According to ML-r2SCAN meta-GGA, hexagonal Dy10Te5Se3S3 (space group P-62m, hexagonal) has a room-temperature resistivity of 67 μΩ cm.

According to ML-r2SCAN+rVV10, trigonal Fr3Ge2Cl9 (space group P-3m1, trigonal) has an estimated E_gap of 0.97 eV.